Rough figures, taken from calculations and perturbed at random.

Result for GaAs on Ge(110) with S incorporated on Ge sites at the interface (1.46×10¹⁴ per cm²) (remark: another sort of site lies lower), approximate hybrid DFT (HSE06) level, interfacial segregation energy (Ge bulk reference): -0.50 eV.
The value we adopt for the approximate DFT (r2SCAN) free energy change per solute atom on segregation from the bulk to grain boundaries of Ta in Ru at 850 K is -0.09 eV.
Within the approximate DFT (r2SCAN) approximation, the free energy change per solute atom on segregation from the bulk to grain boundaries for Ru in Ag at 450 K takes the value about 0.1 eV.
The approximate hybrid DFT (HSE06) result for the Eb (neutral defects, energy cost of separating the pair) of the Bi_Ge–Sn_Ge complex in diamond-cubic Ge is about -0.3 eV.
The approximate hybrid DFT (HSE06) number for the metastable Ec − ε(1−/0) of the Cu_Zn–Vac_O complex in zincite (ZnO) is 0.62 eV.
In this work, the Eb (EF = Ev + Eg/2, energy cost of separating the pair) for the B_Si–Hf_Si complex in β-Si3N4 at the approximate hybrid DFT (HSE06) level is 0.4 eV.
Checked the approximate hybrid DFT (HSE06) ε(1+/2+) − Ev for interstitial N in wurtzite AlN (P63mc) and got 0.83 eV.
For the unrelaxed work of separation W_sep of the Mo (111)/1L PbI2 contact, approximate r2SCAN+rVV10 yields 1.12 J m-2.
For a-Ti0.50(Si,Ge)0.50/Si0.5Ge0.5 contact sample #21 with Si-site As (plane 1, site #4, neighbors 3 × Ti, 1 × Ge, 2 × Si), approximate r2SCAN (VASP, relaxed) gives the change in electron Schottky barrier height as about 0.0 eV.
Q: What is the approximate DFT (r2SCAN) migration energy barrier along the [0 0 1] direction for migration of the tantalum interstitial in polar orthorhombic HfO2 (q=+2, unpaired electrons: 1) (remark: r2SCAN's barrier changed by +0.33 eV from the smaller supercell to the larger, so it may not be converged in the cell's size)? A: about 2.18 eV.
Approximate r2SCAN with hybrid band edges conduction band offset (CBO, the insulator relative to the semiconductor) for the 1L WS2/a-Ga0.9Zr0.1O1.55 interface (remark: a learned potential made the glass; this method failed its lab check): about 0.19 eV.
The entry for Y3Si5 on Si(111), with segregated S (remark: this method failed its lab check) records the approximate r2SCAN with HSE06 band edges n-SBH as 0.22 eV.
When the B_C–H_i complex in 3C-SiC is treated with approximate hybrid DFT (HSE06), the ε(0/1+) − Ev is 0.13 eV.
For the Eb (neutral defects, energy cost of separating the pair) of the Nb_W–H_i complex in 2H-WSe2, approximate hybrid DFT (HSE06) yields 1.60 eV.
This section concerns a film of cubic AuZn (111) on orthorhombic DyCl3 (010) (remark: this method failed a lab check: a barrier's change between two metals on one substrate; 4f levels left out), whose n-SBH in approximate r2SCAN+rVV10 with HSE06 band edges is 0.17 eV.
For reference, the approximate hybrid DFT (HSE06) Eb (n-type limit, EF = Ec, energy cost of separating the pair) for the As_Si–As_Si complex in alpha-quartz SiO2 (P3_221, #154) (remark: the host may rearrange around As_Si–As_Si(-2)) is 0.36 eV.
